| crystal | space group | system | theory | remark | result |
|---|---|---|---|---|---|
| Ca2TaTe4 | No. 10 | point defect V_Ca×, under calcium-rich conditions | ML-DFT-r2SCAN | - | E_f 3.7 eV |
| non-crystalline Mg0.64Al0.25Si0.11O1.235 | - | - | ML-DFT-r2SCAN | a learned potential made the glass | ΔE_f -2.9 eV/atom |
| BaMn3Ir2Rh6 | No. 12 | - | ML-DFT-r2SCAN | - | orientation-averaged linear expansion coefficient α(300 K) 10 ppm/K |
| BaLaAlTe4 | No. 11 | - | ML-r2SCAN+rVV10 | - | formation energy from the elements -1.5 eV/atom |
| nickel(II) sulfide | No. 8 | temperature: 300 | ML-DFT-r2SCAN | - | isotropic average of the lattice thermal conductivity tensor at 300 K without isotopic disorder (phonon Boltzmann equation, r2SCAN meta-GGA) 7 W/m-K |
| Y3CoTe | No. 11 | - | ML-r2SCAN+rVV10 | - | shear modulus G 31 GPa |
| Ti | P63/mmc | dilute Mn solute | ML-DFT-r2SCAN | - | solution enthalpy referenced to the pure solute element 0.1 eV |
| Y12La5N18 | No. 2 | - | ML-DFT-r2SCAN | - | predicted E_g 0.0 eV |
| Ca6Bi3O | Cmc21 | (110) surface | ML-r2SCAN+rVV10 | - | E_vac − E_F 2.9 eV |
| monolayer Sb2Te3 on AuIn2(111) | - | - | ML-r2SCAN+rVV10 | - | unrelaxed work of adhesion 0.5 J m-2 |
| Y3GaTe6 | Cmc21 | - | ML-r2SCAN+rVV10 | - | isotropic average of the lattice thermal conductivity tensor at 300 K without isotopic disorder (phonon Boltzmann equation, r2SCAN meta-GGA) 1.7 W/m-K |
| platinum manganese (001) (P4/mmm) contact to copper cadmium germanium selenide (001) (I-42m) | - | - | ML-r2SCAN+rVV10 with HSE06 band edges | this method failed a lab check | n-type SBH 0.2 eV |
| Zr4Nb5Os2Al (113) surface | No. 38 | - | ML-DFT-r2SCAN | - | E_vac − E_F 3.8 eV |
| Be3V6Ag3Pd | No. 107 | - | ML-PBEsol+SOC | - | room-temperature resistivity 47 μΩ·cm |
| Mg14NiPtSe16 | No. 47 | - | ML-DFT-HSE06 | - | predicted E_g 0.9 eV |
| Ca3GeO | No. 221 | O vacancy migration, ion charge: -2, path: the easiest | ML-r2SCAN on a learned potential's paths | - | activation barrier for hopping 3.9 eV |
| calcium hydride bromide (001) (P4/nmm)/indium phosphide (110) (F-43m) heterointerface | - | - | ML-r2SCAN+rVV10 with HSE06 band edges | - | valence band step from InP to CaHBr -1.9 eV |
| ammonium hexafluorosilicate | No. 87 | - | ML-DFT-r2SCAN | - | conduction-band effective mass 0.6 m_0 |
| Gd3WB7 | No. 63 | - | ML-DFT-PBEsol | - | bulk modulus 173 GPa |
| Zr3AsC (310) surface | No. 221 | - | ML-r2SCAN+rVV10 | - | E_vac − E_F 3.4 eV |
| Y3CoS6 | No. 148 | - | ML-DFT-r2SCAN | - | valence-band hole effective mass 2.3 m_0 |
| Sr3PbSe4 | No. 217 | point defect Tl_Pb | ML-DFT-HSE06 | further charges may be stable | (+1/0) defect level above the top of the valence band 0.6 eV |
| aluminum (100) (Fm-3m) contact to samarium oxysulfide (01-11) (P-3m1), lattice match 2 | - | - | ML-r2SCAN+rVV10 with HSE06 band edges | this method failed a lab check; 4f levels left out | n-type SBH 0.9 eV |
| amorphous Hf77Si15Zr8 oxynitride with 19% N | - | - | ML-r2SCAN+rVV10 | a learned potential made the glass | energy of formation -3.2 eV/atom |